ML estimates for known or invented materials (not simulated directly):

| Formula | Space group | Case | Functional | Result |
|---|---|---|---|---|
| rhombohedral B$_3$Ca$_3$InO$_9$ | No. 148 | - | ML-r²SCAN and HSE06 | ε$_s$ 10.7 |
| CaZrN2 | I41/amd | (101) surface, from the bulk band edges | ML-r2SCAN | ionisation energy 2.82 eV |